Provenance: each value below was estimated by a machine-learned model emulating the named method, and none was calculated or measured. Some random noise has been added.

The ML-estimated HSE06 binding energy for a single Mo vacancy and the Si_Mo substitutional defect on neighbouring sites in monolayer MoSe2 (remark: all defects neutral) is 1.0 eV.
We report the ML-estimated r2SCAN film-substrate work of separation (including relaxation, with the impurity remaining on the surface where it is more stable) for the interface between Ni(111) and SnO2(110) (rutile structure) containing 5.8e14 atoms/cm² of Al (remark: not checked against measurements) as about 1.9 J/m2.
In this work, the interface segregation energy (lowest-energy interface site minus semiconductor bulk site) for Ga on a host lattice site located at the Si(001)/NbCrN (relaxed from COD 1528599) boundary (remark: an idealized interface) at the ML-estimated r2SCAN level is -0.3 eV.
For W(110) on rutile-type IrO2(100) with H at 9.4 atoms per nm² where the two meet (remark: this method has passed no lab check, and failed one on pairs that react), the relaxed separation energy per unit area at the ML-estimated r2SCAN+rVV10 level of theory is about 3.6 J/m2.
ML-estimated r2SCAN predicts the relaxed work of separation (impurity left on the energetically preferred surface) for W(110)/baddeleyite-type HfO2(001) with 8.8 atoms of N per square nanometre between film and substrate (remark: not checked against measurements) to be about 0.6 J/m².
Going by ML-estimated r2SCAN, the segregation energy per dopant atom for an interstitial Co atom where CuTe meets Si(110) (remark: an idealized interface) should be about -1.97 eV.
Checked the ML-estimated r2SCAN best-site segregation energy (interface minus semiconductor interior) for substitutional Se at an interface site in the Nb/Ge(111) stack (remark: an idealized interface) and got -2.7 eV.
What does ML-estimated r2SCAN+rVV10 give for the work of adhesion (energy per area to part the interface into relaxed surfaces, leaving the impurity where the energy is lower) of the TiN(001)/MoB(112) (α-MoB structure) interface after the addition of 14.3 atoms of S per square nanometre (remark: this method has passed no lab check, and failed one on pairs that react)? 1.16 J/m².
Question: For the Sb-on-N substitution and an extra Ni atom between lattice sites in adjacent positions in the AlN lattice, what is the pair binding energy (neutral charge states, negative if unbound) in ML-estimated HSE06? Answer: about 1.7 eV.
Using ML-estimated HSE06, we find that the pairwise binding energy for C at an interstitial site adjacent to substitutional N on the O site in Hf0.5Zr0.5O2 in hafnia's polar orthorhombic form, with Hf and Zr in alternate (001) planes (remark: all defects neutral) is 2.9 eV.
In the case of an extra O atom between lattice sites at the interface that SiGe(001) forms with Zr2Si (relaxed from COD 2310931) (remark: an idealized interface), the minimum segregation energy (interface minus semiconductor interior, at the most favourable site) from ML-estimated r2SCAN is -1.7 eV.
For reference, the ML-estimated r2SCAN dopant segregation energy for substitutional N on the Si site at the interface of Si(111) with an overlayer of ScIr (relaxed from COD 1537629) (remark: an idealized interface) is about -2.87 eV.
ML-estimated r2SCAN+rVV10 impurity-modified work of separation for Sn(100) on Ga2O3(100) (β-gallia structure) with C at 4.9 atoms per nm² trapped beneath the film (remark: this method failed a lab check: a work of adhesion's change between two substrates): 0.40 J/m².
The ML-estimated r2SCAN+rVV10 result for the film-substrate work of separation (including relaxation, with the impurity remaining on the surface where it is more stable) of the Rh(111)/rock salt-type KBr(001) boundary decorated with 11.7 C atoms per square nanometre (remark: this method failed a lab check: a work of adhesion's change between two substrates) is 0.4 J/m2.
With ML-estimated r2SCAN, the bulk-to-interface segregation energy for the B_Ge substitutional defect at the interface that Ge(001) forms with HfGa2 (remark: an idealized interface) is -1.1 eV.
With exchange and correlation described by ML-estimated r2SCAN, the segregation energy (minimum dopant energy over interface sites minus its energy within the semiconductor) for the Ti_i defect at the junction of In and Si(111) (remark: an idealized interface) is -0.5 eV.
Applied to the interface between Cu(111) and baddeleyite-type HfO2(111) containing 8.2 atoms of S per square nanometre (remark: not checked against measurements), ML-estimated r2SCAN gives the relaxed work of separation as 0.6 J/m².
Method: ML-estimated r2SCAN; property: solute segregation energy (energy with the dopant at its preferred interface site less that with it in the semiconductor); structure: Cl at an interstitial site at the interface between TiCu2Al and Si(110) (remark: an idealized interface); value: -2.1 eV.
